crystal & symmetry & case & functional & surface energy [J/m²] \\
\hline
ordered Hg0.5Zn0.5As2(31-1) & C2 & - & ML-r²SCAN+rVV10 & 0.59 \\
LiPd4O5 & P2/m & (010) surface & ML-DFT-r2SCAN & 1.42 \\
AgAuAl & Cmcm & (041) surface & ML-DFT-r2SCAN & 0.95 \\
Ti4NiC2 & Cmcm & (010) surface & ML-DFT-r2SCAN & 2.50 \\
CuCdScGaS5 & P3m1 & (0001) surface & ML-r²SCAN+rVV10 & 0.33 \\
Se5TeW3(10-10) & P-62m & - & ML-r²SCAN+rVV10 & 1.34 \\
B3GeMg4Pm(21-31) & P-3 & - & ML-DFT-PBEsol & 1.11 \\
B3CsEuH12(001) & P21212 & - & ML-DFT-r2SCAN & 0.13 \\
AsInRb2Te(210) & Pbcm & - & ML-r²SCAN+rVV10 & 0.32 \\
HgIn2SiP4 & I-4 & (120) surface & ML-DFT-r2SCAN & 0.74 \\
GeIn31S32Te16(001) & Cm & - & ML-r²SCAN+rVV10 & 0.44 \\
FNO2Zn4(102) & Pc & - & ML-DFT-r2SCAN & 0.94 \\
Hf2KN9Sc6(0001) & P63/mmc & - & ML-DFT-r2SCAN & 0.92 \\
Ge2Hf6O(21-31) & P-31m & - & ML-DFT-r2SCAN & 1.91 \\
Cu3Sn(010) & Pmmn & - & ML-DFT-r2SCAN & 1.00 \\
RbNa2As & Pmmn & (001) surface & ML-r²SCAN+rVV10 & 0.26 \\